Estimates for ideal, clean interfaces

| Formula | Theory | Ideal work of separation (W_sep) [J/m²] |
|---|---|---|
| Cr5B3(101) (I4/mcm)/LaZn5(10-10) (P6/mmm) interface | ML-r2SCAN+rVV10 | 3.67 |